# Neural-network predictions for known or invented materials

Q: What does ML-r²SCAN give for a (0001)-oriented rhombohedral ZnAlF6 surface in #148?
A: The specific surface energy is 0.6 J/m².

Task: estimate the ML-r²SCAN result for orthorhombic NiSb10S10 in #55.
Answer: hole mass 0.9 m_0

Task: estimate the ML-HSE result for the (010) surface of HgMnTe2 in Pmc21 (from the bulk band edges).
Answer: ionization energy 5.6 eV

Q: What does ML-r²SCAN+rVV10 give for melt-quenched amorphous boron titanium zirconium silicon oxide (Ti/(B+Ti+Zr+Si) = 0.38, Zr/(B+Ti+Zr+Si) = 0.19, Si/(B+Ti+Zr+Si) = 0.05) (remark: a learned potential made the glass)?
A: The per-atom formation energy is -3.1 eV per atom.

Task: estimate the ML-HSE06 with spin–orbit coupling result for the SiGe (Ge content 96.875%)/In0.625Al0.375As0.5P0.5 interface on a (001) AlAs0.25Sb0.75 substrate (remark: this method failed a lab check).
Answer: Ev(Si0.03125Ge0.96875) - Ev(In0.625Al0.375As0.5P0.5) 0.9 eV

Q: What does ML-r²SCAN+rVV10 give for orthorhombic Sb(SH)S in #62?
A: The hole mass is 1.0 m_0.

Task: estimate the ML-r²SCAN result for orthorhombic ZnAlGa2As3Se in #36.
Answer: shear modulus μ 41 GPa

Q: What does ML-r²SCAN give for orthorhombic Ru3AlSi2 in #51?
A: The plasma frequency ωp is 5.8 eV.

Task: estimate the ML model of a dielectric-dependent hybrid with spin–orbit coupling result for the Sr0.5Pb0.5TiO3/LaSc0.75Lu0.25O3 interface on a (001) LaGaO3 substrate (remark: this method failed a lab check).
Answer: Ec(LaSc0.75Lu0.25O3) - Ec(Sr0.5Pb0.5TiO3) 2.9 eV

Q: What does ML-r²SCAN give for the (120) surface of LiGaSi3C4 in Pmn21?
A: The ionization energy is 4.3 eV.

Q: What does an ML model of the study of adsorption in HSE06+D4 (starting from r²SCAN's structures) give for the (001) surface of C3H4N9O3Rb in P-1?
A: The OH adsorption energy (HSE06+D4) is 1.8 eV.

Q: What does ML-r²SCAN give for MgTi4AlN2 in P-6m2?
A: The ΔHf is -1.1 eV per atom.

Task: estimate the ML-HSE result for Al on Si's site in ZnSiAs2 in I-42d (remark: further charges may be stable).
Answer: ε(0/-) − Ev 0.0 eV

Q: What does ML-r²SCAN+rVV10 with HSE06 band edges give for a film of TmIn3(111) [Pm-3m] on HZO(001) [P21] [ferroelectric hafnia (100)] (remark: this method failed a lab check; 4f levels left out)?
A: The n-SBH is 1.2 eV.

Q: What does ML-r²SCAN, without spin-orbit coupling, averaged at 300 K, over all directions give for monoclinic Na3Sc2RhO6 in #12?
A: The average hole effective mass is 6 m_0.

Task: estimate the ML-r²SCAN+rVV10 with HSE06 band edges result for titanium nitride (001)/silicon nitride (0001) (β-silicon nitride type).
Answer: n-SBH 3.4 eV

Task: estimate the ML-r²SCAN result for rhombohedral CrMnIrGa in #160.
Answer: plasma frequency ωp 3.4 eV

Q: What does ML-r²SCAN+rVV10 give for osmium(0001)/monolayer phosphorene?
A: The rigid work of separation is 3.7 J/m².

Q: What does ML-r²SCAN with HSE06 band edges give for a titanium monoboride contact to diamond(110) (remark: this method failed a lab check)?
A: The n-SBH is 4.3 eV.

Task: estimate the ML-r²SCAN with HSE06 band edges result for H_i in arsenopyrite-type rhodium diantimonide (under the most favorable growth conditions for the defect) (remark: further charges may be stable).
Answer: midgap formation energy 1.4 eV

Task: estimate the ML-GGA-PBEsol result for trigonal MgAlPt12Au4 in #164.
Answer: bulk elastic modulus 229 GPa

Q: What does ML-r²SCAN+rVV10 give for nickel ditelluride/monolayer antimony telluride?
A: The rigid work of separation is 0.3 J/m².

Q: What does ML-r²SCAN give for amorphous Sb60Ta34Ti6 oxide (remark: a learned potential made the glass)?
A: The ΔE_form is -2.2 eV per atom.

Q: What does ML-r²SCAN+rVV10 give for melt-quenched amorphous Te-Ge-P-Si (38 at.% Ge, 15 at.% P and 6 at.% Si, balance Te) (remark: a learned potential made the glass)?
A: The volumetric mass density is 5.0 g/cm3.

Task: estimate the ML-r²SCAN+rVV10 result for monoclinic Sr2ZnAs2 in #14.
Answer: effective mass of electrons 0.5 m_0

Q: What does ML-r²SCAN+rVV10 give for C13H9BiN5O5 in C2/c?
A: The hole mass is 8 m_0.

Task: estimate the ML-r²SCAN+rVV10 result for Ca12Hf10Te5Pb3 in Cc (remark: without LO-TO splitting).
Answer: ω_max(Γ) 228 cm^-1

Task: estimate the ML-G0W0 with spin-orbit coupling result for orthorhombic Na6La3SnBi3Te2 in #33.
Answer: estimated VBM–CBM gap 1.0 eV

Q: What does ML-r²SCAN+rVV10 with HSE06 band edges give for a film of chromium aluminum carbide (0001) [P63/mmc] on gallium phosphide (110) [F-43m] (remark: this method failed a lab check)?
A: The n-SBH is 1.0 eV.

Task: estimate the ML-r²SCAN+rVV10 result for Ti3V7Cl3O22 in P212121.
Answer: effective mass of electrons 4 m_0

Q: What does ML-r²SCAN give for monoclinic RhRuBi4 in #14?
A: The plasma frequency ωp is 2.5 eV.

Q: What does ML-r²SCAN+rVV10 give for scandium trialuminide (111)/A-type sesquioxide-structured lanthanum oxide (0001) (remark: this method failed a lab check)?
A: The interface separation energy is 1.1 J/m².